A fitted model's guesses for known or invented materials (not simulated directly):

[ML-r2SCAN] ErK3O8V2 [#35]: high-frequency dielectric constant ε∞ (r2SCAN) = 3.16
[ML-r2SCAN+U and HSE06] Ge3O12Pb4Ti [#160]: electronic dielectric constant = 5.46
[ML-r2SCAN+U and HSE06] Pb2Mg2CrO9 [P-1]: electronic dielectric constant = 4.03
[ML-r2SCAN and r2SCAN+rVV10] Br3H3NSc [#2]: electronic dielectric constant = 3.31